Estimates, from a fitted model

# ML-estimated out-of-plane lattice constant [Å]; ML-estimated bulk modulus K [gigapascals]; ML-estimated thermal conductivity [W/(m K)]; ML-estimated melting point [kelvins]
P-3m1 Rb3Bi1.85Sb0.15Br9 is 10.85, 13.4, 0.28, 876
P-3 KCr(TeO4)2 is 10.32, 57, 2.9, 1373
I4/mmm Sr3Lu2O5Br2 is 22.21, 71, 2.1, 1976
P4/nmm EuZnIr is 6.15, 86, 12, 1370
P-62m SrPbAu is 4.759, 51, 13, 1191
P6_3/mmc SrRhO3 is 9.66, 158, 2.5, 1685
I4/m Ca5Tb8Zn4O21 is 8.20, 133, 2.0, 2024
R-3 ReNa2Br6 is 14.55, 15.9, 0.71, 721